{"formula": "C₁₄H₉O₁₀S₂Yb", "sg": "Imm2", "xc": "ML-DFT-HSE06", "predicted band-gap energy [eV]": 2.98}